# ML estimates for materials that may not exist (not simulated directly)

PdMg9O10 in C2/m, (113) face by ML-DFT (r2SCAN) => surface energy σ 1.06 J/m^2
In0.1875Al0.125Ga0.6875As/InxAl1−xP (x = 0.5) heterostructure, coherently strained to (110)-oriented GaAs by ML-HSE06 + SOC (remark: this method failed a lab check) => hole barrier from the first layer into the second layer 0.78 eV
Ni3As2O2S6 in C2/m by an ML model of a calculation of effective masses (r2SCAN on HSE06's structure, without spin-orbit coupling) => mean hole effective mass mh* 2.10 mₑ
FeAuF6 in R-3 by ML-DFT (r2SCAN) (remark: without LO-TO splitting) => ω_max(Γ) 562 cm-1
Ag(111) on V2C(110) (ζ-Fe2N structure) by ML-r2SCAN+rVV10 (remark: this method failed a lab check) => interface separation energy 2.54 J/m^2
amorphous Zr38Nb17Al31Ta14 by ML-DFT (r2SCAN) (remark: a learned potential made the glass) => mass density ρm 7.15 g/cm3
PrOBr in P4/nmm by ML-DFT (r2SCAN) => effective mass of electrons 0.73 mₑ
RbMg2TlAu2Se3 in Cm by ML-r2SCAN+rVV10 and PBEsol+U => optical permittivity ε_opt 7.60